# ML estimates

formula; space group; method; Θ_D from the first moment of the phonon DOS [K]
trigonal SrNiTeO6; P312; ML-r2SCAN+U; 767
orthorhombic SrMnCrBrO4; P2_12_12; ML-r2SCAN+U; 604
KClO4; Pnma; ML-r²SCAN; 860
monoclinic Y2Ti4O11; C2/c; ML-r²SCAN; 730
monoclinic Cu2Ge3TeS4; P2_1/m; ML-r2SCAN+rVV10; 343
orthorhombic Nb2S3; Pnnm; ML-r²SCAN; 506
monoclinic Mg2ZnO3; C2/c; ML-r²SCAN; 688
Nb2AlRh; P63/mmc; ML-r²SCAN; 379
orthorhombic Pb15HfO17; Pmm2; ML-r2SCAN+rVV10; 440
KTmS2; Im-3; ML-r²SCAN; 330
cubic FeRh3; Pm-3m; ML-r²SCAN; 318
tetragonal CsRb2PdF5; P4/mbm; ML-r2SCAN+U; 345
tetragonal YRu2Si2; I4/mmm; ML-r²SCAN; 464
tetragonal Li4ZrSi2Ni3Ge; P4_2/m; ML-r²SCAN; 492
hexagonal SrY2Mg4Zr27In2; P6_3/mmc; ML-r²SCAN; 268
trigonal LaCrTeO6; P-31c; ML-r²SCAN; 729